Machine-learning estimates, not calculations

{"compound": "Co (0001)–orthorhombic perovskite-structured CaTiO3 (001) interface", "method": "ML-predicted r²SCAN+rVV10", "remark": "this method failed a lab check: a work of adhesion's change between two substrates", "W_sep [J/m^2]": 1.22}
{"compound": "Fd-3m C(110) on Pbca ZnAs(100)", "method": "ML-predicted r²SCAN+rVV10", "W_sep [J/m^2]": 2.12}
{"compound": "P212121 Ag2GeO3(001) on P43212 ZnP2(001)", "method": "ML-predicted r²SCAN+rVV10", "W_sep [J/m^2]": 1.34}
{"compound": "Heusler Co2MnSn (110) on top of C15 NdMg2 (110)", "method": "ML-predicted r²SCAN+rVV10", "W_sep [J/m^2]": 2.64}
{"compound": "R-3m RbNdO2(10-14) on F-43m AlSb(110)", "method": "ML-predicted r²SCAN+rVV10", "W_sep [J/m^2]": 0.65}
{"compound": "delafossite PtCoO2 (0001) on top of orthorhombic SrCaSi (001)", "method": "ML-predicted r²SCAN+rVV10", "remark": "this method failed a lab check: work of separation", "W_sep [J/m^2]": 4.09}
{"compound": "cubic LaZn (100) on top of CaFe2O4-type SrIn2O4 (001)", "method": "ML-predicted r²SCAN+rVV10", "remark": "this method failed a lab check: work of separation", "W_sep [J/m^2]": 2.24}
{"compound": "La (111)–Mo-terminated A15-structured Mo3Si (001) interface", "method": "ML-predicted r²SCAN+rVV10", "remark": "this method has passed no lab check, and failed one on pairs that react", "W_sep [J/m^2]": 2.96}
{"compound": "orthorhombic BaZnF4 (010) on top of cubic BAs (110)", "method": "ML-predicted r²SCAN+rVV10", "W_sep [J/m^2]": 0.35}
{"compound": "cubic ZrRh3 (110) on top of orthorhombic CsO (011)", "method": "ML-predicted r²SCAN+rVV10", "remark": "this method failed a lab check: work of separation", "W_sep [J/m^2]": 0.62}
{"compound": "Rh (001)–Li-terminated γ-LiAlO2-structured LiAlO2 (101) interface", "method": "ML-predicted r²SCAN+rVV10", "remark": "this method failed a lab check: a work of adhesion's change between two substrates", "W_sep [J/m^2]": 0.98}
{"compound": "Sr (111)–lithiophosphate-structured Li3PO4 (010) interface", "method": "ML-predicted r²SCAN+rVV10", "remark": "this method failed a lab check: a work of adhesion's change between two substrates", "W_sep [J/m^2]": 0.44}